Machine-learning estimates, not calculations

monoclinic HfO2, niobium atom occupying a hafnium site paired with niobium substituting for hafnium by estimated HSE06 (remark: shallow levels aren't counted) -> thermodynamic charge transition level (+1/0) from the valence band 3.73 eV
CaF2 (Fm-3m), Be migration by the interstitial mechanism, fluorite-type, charge +2 by ML-predicted r2SCAN -> kinetic barrier to long-range diffusion 0.97 eV
Ga2O3, Sr_Ga bound to a nearest-neighbour Ga vacancy [-4], β-phase by estimated HSE06 -> migration enthalpy 2.42 eV
TaC (Fm-3m), F on the C site paired with a C vacancy, rock-salt by ML-estimated r2SCAN -> migration enthalpy 2.83 eV
corundum (Al2O3), nearest-neighbor pair of a N interstitial and Ca replacing an Al atom by estimated HSE06 (remark: shallow levels aren't counted) -> -1/-2 level relative to the VBM 4.28 eV
ZnSe, Hf atom at an interstitial site, q = +2, zinc-blende by ML-estimated r2SCAN -> migration barrier 1.47 eV
germanium, As on Ge's site next to interstitial Na by estimated HSE06 (remark: shallow levels aren't counted) -> ε(+2/0) above the valence band maximum 0.54 eV
MgO, Nb(i)^+3, rock-salt by estimated r2SCAN -> hopping barrier for long-range diffusion 2.09 eV
2H-MoS2 (P63/mmc), nearest-neighbour configuration of the Be_i defect and a single Be interstitial by estimated HSE06 -> binding energy (positive if they attract) (Fermi level at mid-gap) 0.36 eV
bixbyite In2O3 (Ia-3), Al on In's site next to Na on In's site by ML-HSE06 -> complex binding energy with E_F at mid-gap 0.2 eV
cubic BN, nearest-neighbor pair of Zr substituting for B and Sb substituting for B by surrogate HSE06 -> binding energy (positive if they attract) (Sb_B(0) + Zr_B(+1) → Sb_B–Zr_B(+1)) 0.77 eV
zinc-blende GaAs, O on As's site next to interstitial Li by ML-HSE06 (remark: shallow levels aren't counted) -> ε(+2/0) above the valence band maximum 0.46 eV
Hf0.5Zr0.5O2 in hafnia's polar orthorhombic form, with Hf and Zr in alternate (001) planes, vacant Zr site and P on the Hf sublattice on neighbouring sites by ML-HSE06 (remark: shallow levels aren't counted) -> transition level above valence band (-5/-7) 5.55 eV
silicon, Te_Si-Na_i pair by ML-predicted HSE06 (remark: shallow levels aren't counted) -> location of ε(+2/+1) above the valence band edge 0.36 eV
2H-WSe2 (P63/mmc), complex of Ca in place of one W atom and interstitial H by ML-predicted HSE06 -> equilibrium binding energy at the valence band's top 0.69 eV
wurtzite GaN (P63mc), interstitial O atom immediately neighbouring one Hf atom in place of a host Ga atom by ML-HSE06 -> energy lowering upon pairing, Hf_Ga(+1) + O_i(0) → Hf_Ga–O_i(+1) 0.6 eV
InP (indium(III) phosphide) (F-43m), vanadium interstitial migration, zinc-blende, charge state +2 by surrogate HSE06 -> migration barrier 1.39 eV
α-quartz SiO2, N_i defect adjacent to H at an interstitial site by ML-estimated HSE06 (remark: shallow levels aren't counted) -> +1/0 ionization level above the VBM 1.51 eV
AlN (P63mc), Ti interstitial, q = +1, wurtzite by ML-predicted HSE06 -> activation energy for migration 2.16 eV
zinc-blende ZnS, substitutional Br on the S sublattice paired with a Cr interstitial by estimated HSE06 -> binding energy in the neutral charge state 0.89 eV
monoclinic ZrO2, single Ta atom replacing Zr next to the Ni interstitial by surrogate HSE06 (remark: shallow levels aren't counted) -> +3/+2 charge-state transition energy above the VBM 2.03 eV
zinc-blende GaSb, Sc occupying one Ga site as a nearest neighbour of a vacant Ga site by surrogate HSE06 (remark: shallow levels aren't counted) -> -2/-3 thermodynamic level (from VBM) 0.44 eV
β-Si3N4, Ti interstitial, q = +4 by surrogate r2SCAN -> migration energy 0.52 eV
CuAu-I ordered InGaAs2 (P-4m2), single Ta atom replacing In and one Te atom in place of a host As atom on neighbouring sites, an ordered alloy by surrogate HSE06 -> neutral complex dissociation energy 0.26 eV